Machine-learning estimates, not calculations

formula; method; remark; ideal work of separation [J m⁻²]
Pm-3m Pd3Sn(110) on F-43m GaP(110); estimated r2SCAN+rVV10; this method failed a lab check: work of separation; 2.27
film of Ba2ZnBi2(010) on LiTa3O8(110); estimated r2SCAN+rVV10; -; 0.73